Surrogate-model predictions

When a tantalum nitride (101̄1) [P6̄2m]/tantalum diboride (101̄1) stack is calculated with ML-estimated r2SCAN+rVV10, the separation work is 2.9 J/m2.

When a lanthanum oxyfluoride (101)/CaAgAs (0001) stack is calculated with ML-estimated r2SCAN+rVV10, the separation work is 0.7 J/m2.

When a SrHg (100)/antimony trisulfide (100) stack is calculated with ML-estimated r2SCAN+rVV10 (remark: this method failed a lab check: work of separation), the separation work is 1.9 J/m2.

We ran ML-estimated r2SCAN+rVV10 on P-6m2 TaN(10-10) on I-4 BPO4(100) (remark: this method failed a lab check: work of separation) and found that its separation work is 0.4 J/m2.